## AuGaSiO5 [Pnma], (010) surface, from the bulk band edges
ML-DFT-r2SCAN results
ionization potential: 8.11 eV

## RuAsSe [P21/c], (102) surface, from the bulk band edges
ML-DFT-HSE06 results
ionization potential: 5.49 eV

## phoenicochroite (lead chromate oxide), (021) facet, from the bulk band edges
ML-DFT-r2SCAN results
ionization potential: 5.52 eV

## AmRbO3(100) slab [Pm-3m], from the bulk band edges
ML-DFT-HSE06 results
ionization potential: 4.72 eV

## Zn2MgBa3O6(0001) slab [P3_112], from the bulk band edges
ML-DFT-r2SCAN results
ionization potential: 3.90 eV

## Fe2KSe3(010) slab [Cmcm], from the bulk band edges
ML-r²SCAN+rVV10 results
ionization potential: 4.96 eV

## CuBS2(110) slab [Cc], from the bulk band edges
ML-DFT-HSE06 results
ionization potential: 5.72 eV

## MgTe (magnesium telluride) [Fm-3m], (311) facet, from the bulk band edges
ML-DFT-HSE06 results
ionization potential: 5.35 eV

## BeTiBaO4(110) slab [P2_1], from the bulk band edges
ML-DFT-HSE06 results
ionization potential: 7.06 eV

## MnRbI3(11-20) slab [P6_3/mmc], from the bulk band edges
ML-DFT-HSE06 results
ionization potential: 6.27 eV

## SrSi6N8(010) slab [Imm2], from the bulk band edges
ML-DFT-r2SCAN results
ionization potential: 6.00 eV

## SrLiP [P63/mmc], (10-12) surface, from the bulk band edges
ML-DFT-HSE06 results
ionization potential: 3.51 eV